Surrogate-model predictions

surrogate HSE06 run on zinc-blende GaAs (space group F-43m, cubic), (Zr_Ga + N_As) complex finished: E_bind (N_As⁰ + Zr_Ga⁺ + e⁻ -> (N_As–Zr_Ga)⁰, positive if bound) = 0.43 eV
surrogate HSE06 run on HfSiO4 (space group I41/amd, tetragonal), (Vac_O + Sn_Si) complex finished: E_bind (Sn_Si⁰ + Vac_O²⁺ -> (Sn_Si–Vac_O)²⁺, positive if bound) = 0.97 eV
surrogate HSE06 run on zinc-blende Si0.5Ge0.5, (F_i + Mg_Ge) complex, compositionally ordered alloy finished: E_bind (Mg_Ge²⁻ + F_i⁺ -> (Mg_Ge–F_i)⁻, positive if bound) = 1.49 eV
ML-HSE06 run on diamond-cubic Ge (space group Fd-3m, cubic), (N_i + Al_Ge) complex finished: E_bind (Al_Ge⁻ + N_i⁰ -> (Al_Ge–N_i)⁻, positive if bound) = 0.61 eV
ML-HSE06 run on InGaZnO4 (space group P2/m, monoclinic), (H_i + S_O) complex, compositionally ordered alloy finished: E_bind (neutral pair from neutral constituents, positive if bound) = 0.15 eV
surrogate HSE06 run on C (space group Fd-3m), P on C's site next to interstitial Fe finished: E_bind (EF = Ev + Eg/2, positive if bound) = -0.81 eV
ML-predicted HSE06 run on ZB InP, (B_In + As_In) complex finished: E_bind (neutral pair from neutral constituents, positive if bound) = 0.13 eV
ML-HSE06 run on wurtzite GaN (space group P63mc, hexagonal), (La_Ga + Al_Ga) complex finished: E_bind (Al_Ga⁰ + La_Ga⁺ -> (Al_Ga–La_Ga)⁺, positive if bound) = 0.1 eV
surrogate HSE06 run on diamond cubic Si (space group Fd-3m), Ge on Si's site next to interstitial Be finished: E_bind (Ge_Si⁰ + Be_i²⁺ -> (Ge_Si–Be_i)²⁺, positive if bound) = -0.04 eV
ML-HSE06 run on tungstenite (WS2) (space group P63/mmc, hexagonal), (Ti_W + Mg_W) complex finished: E_bind (Mg_W²⁻ + Ti_W⁻ -> (Mg_W–Ti_W)³⁻, positive if bound) = -0.54 eV
surrogate HSE06 run on monoclinic ZrO2 (space group P21/c, monoclinic), (Lu_Zr + Hf_Zr) complex finished: E_bind (Hf_Zr⁰ + Lu_Zr⁰ -> (Hf_Zr–Lu_Zr)⁰, positive if bound) = 0 eV
ML-HSE06 run on ferroelectric orthorhombic HfO2, (Lu_Hf + Lu_Hf) complex finished: E_bind (neutral pair from neutral constituents, positive if bound) = 0.73 eV
ML-predicted HSE06 run on β-Si3N4, (H_i + Sn_Si) complex finished: E_bind (Sn_Si⁰ + H_i⁻ -> (Sn_Si–H_i)⁻, positive if bound) = 1.01 eV
estimated HSE06 run on HfZrO4 (space group Pc), P on O's site next to W on Hf's site, an ordered alloy finished: E_bind (P_O³⁺ + W_Hf²⁺ -> (P_O–W_Hf)⁵⁺, positive if bound) = -0.09 eV
ML-HSE06 run on θ-Al2O3 (space group C2/m, monoclinic), (Co_i + Ti_Al) complex finished: E_bind (neutral pair from neutral constituents, positive if bound) = 1.11 eV
ML-HSE06 run on alpha-quartz SiO2 (space group P3221, trigonal), (Zn_Si + Ga_Si) complex finished: E_bind (p-type limit, EF = Ev, positive if bound) = 0.97 eV
ML-estimated HSE06 run on bixbyite In2O3 (space group Ia-3, cubic), (Sb_In + La_In) complex finished: E_bind (La_In⁰ + Sb_In²⁺ -> (La_In–Sb_In)²⁺, positive if bound) = 0.14 eV
ML-predicted HSE06 run on cubic Sc2O3 (space group Ia-3), La on Sc's site next to Si on O's site finished: E_bind (La_Sc⁰ + Si_O⁰ -> (La_Sc–Si_O)⁰, positive if bound) = 0.49 eV
ML-estimated HSE06 run on ceria (CeO2) (space group Fm-3m, cubic), (Fe_i + N_O) complex finished: E_bind (N_O⁻ + Fe_i⁰ -> (N_O–Fe_i)⁻, positive if bound) = 0.46 eV
ML-HSE06 run on hexagonal BN, (Si_N + Be_B) complex finished: E_bind (Be_B⁰ + Si_N⁺ -> (Be_B–Si_N)⁺, positive if bound) = 2.57 eV
ML-predicted HSE06 run on w-AlN, (Li_Al + Ba_Al) complex finished: E_bind (Ba_Al⁺ + Li_Al⁺ -> (Ba_Al–Li_Al)²⁺, positive if bound) = 1.73 eV
surrogate HSE06 run on sinoite (Si2N2O), (Y_Si + F_N) complex finished: E_bind (n-type limit, EF = Ec, positive if bound) = 0.02 eV
ML-HSE06 run on alpha-BeO, (Fe_Be + F_O) complex finished: E_bind (F_O⁺ + Fe_Be⁻ -> (F_O–Fe_Be)⁰, positive if bound) = 1.8 eV
surrogate HSE06 run on zinc-blende GaP (space group F-43m, cubic), (Ti_Ga + As_Ga) complex finished: E_bind (As_Ga⁰ + Ti_Ga⁰ -> (As_Ga–Ti_Ga)⁰, positive if bound) = 0.23 eV
ML-predicted HSE06 run on molybdenite (MoS2) (space group P63/mmc, hexagonal), (Cr_i + Re_Mo) complex finished: E_bind (p-type limit, EF = Ev, positive if bound) = -0.85 eV
ML-predicted HSE06 run on cubic Y2O3 (space group Ia-3), In on Y's site next to Sc on Y's site finished: E_bind (In_Y⁻ + Sc_Y⁰ -> (In_Y–Sc_Y)⁻, positive if bound) = 0.12 eV
ML-estimated HSE06 run on antiferrodistortive SrTiO3, (Ca_Sr + Al_Ti) complex finished: E_bind (EF = Ev + Eg/2, positive if bound) = -0.15 eV
surrogate HSE06 run on rhombohedral LaAlO3, (Vac_Al + Li_Al) complex finished: E_bind (Li_Al²⁻ + Vac_Al⁰ -> (Li_Al–Vac_Al)²⁻, positive if bound) = 0.46 eV
surrogate HSE06 run on β-Ga2O3 (space group C2/m), Ge on Ga's site next to interstitial N finished: E_bind (Ge_Ga⁺ + N_i⁰ -> (Ge_Ga–N_i)⁺, positive if bound) = -0.02 eV
ML-estimated HSE06 run on zinc-blende GaSb, (N_Sb + Be_Ga) complex finished: E_bind (n-type limit, EF = Ec, positive if bound) = 0.01 eV
ML-HSE06 run on hexagonal La2O3, (C_O + C_O) complex finished: E_bind (neutral pair from neutral constituents, positive if bound) = 3.75 eV
ML-predicted HSE06 run on cubic ZnS, (P_Zn + Ga_Zn) complex finished: E_bind (neutral pair from neutral constituents, positive if bound) = 1.71 eV